Crystal  Theory  Remark  Formation energy per atom (E_form) [eV atom⁻¹]
amorphous Sn45Zn33Ga22 oxide  ML-r²SCAN+rVV10  a learned potential made the glass  -1.76
Zn0.58In0.21Hf0.15Ge0.06Ox glass  ML-r²SCAN+rVV10  a learned potential made the glass  -2.03
Al0.52Si0.38Ca0.1Ox glass  ML-r²SCAN+rVV10  a learned potential made the glass  -3.13
amorphous Sn75Na22Ga3 oxide  ML-r²SCAN+rVV10  a learned potential made the glass  -1.79
Al-Si-Sr-O-N glass (cation ratio Al:Si:Sr = 65:18:17, N/(N+O) = 0.47)  ML-r²SCAN+rVV10  a learned potential made the glass  -2.27
In–Sn–Se glass (17 at.% In, 12 at.% Sn and 71 at.% Se)  ML-r²SCAN+rVV10  a learned potential made the glass  -0.31
Co–O glass (88 at.% Co and 12 at.% O)  ML-r²SCAN  a learned potential made the glass  -0.06
P–Te glass (9 at.% P and 91 at.% Te)  ML-r²SCAN+rVV10  a learned potential made the glass  0.15
amorphous Si82C14N4 at 2.428 g/cm³  ML-r²SCAN+rVV10  a learned potential made the glass  0.20
Hf0.46Ti0.32La0.15Al0.07Ox glass  ML-r²SCAN+rVV10  a learned potential made the glass  -3.59
Sn–Ge–Si–Se glass (16 at.% Sn, 18 at.% Ge, 30 at.% Si and 36 at.% Se)  ML-r²SCAN+rVV10  a learned potential made the glass  -0.12
InHfOx glass (In:Hf = 76:24)  ML-r²SCAN+rVV10  a learned potential made the glass  -2.30
zirconium silicon tellurium oxide glass (Si/(Zr+Si+Te) = 0.33, Te/(Zr+Si+Te) = 0.28)  ML-r²SCAN+rVV10  a learned potential made the glass  -2.69
amorphous Bi58Si42 oxynitride with 61% N  ML-r²SCAN+rVV10  a learned potential made the glass  -1.17
Ge–As–Se glass (17 at.% Ge, 11 at.% As and 72 at.% Se)  ML-r²SCAN+rVV10  a learned potential made the glass  -0.10
Ge–Se–S glass (40 at.% Ge, 49 at.% Se and 11 at.% S)  ML-r²SCAN+rVV10  a learned potential made the glass  -0.18
HfNbTaOx glass (Hf:Nb:Ta = 85:8:7)  ML-r²SCAN+rVV10  a learned potential made the glass  -3.61
Si-P-O-N glass (cation ratio Si:P = 86:14, N/(N+O) = 0.67)  ML-r²SCAN+rVV10  a learned potential made the glass  -1.53
amorphous Al53Si47 oxynitride with 48% N  ML-r²SCAN+rVV10  a learned potential made the glass  -2.12
amorphous Ba81Y19 oxide  ML-r²SCAN+rVV10  a learned potential made the glass  -2.99
aluminum yttrium oxide glass (Y/(Al+Y) = 0.44)  ML-r²SCAN+rVV10  a learned potential made the glass  -3.52
Ge–Se–S glass (29 at.% Ge, 12 at.% Se and 59 at.% S)  ML-r²SCAN+rVV10  a learned potential made the glass  -0.24
Fe–Si–B glass (46 at.% Fe, 7 at.% Si and 47 at.% B)  ML-r²SCAN  a learned potential made the glass  -0.01
amorphous Si86Zr14 oxynitride with 86% N  ML-r²SCAN+rVV10  a learned potential made the glass  -1.39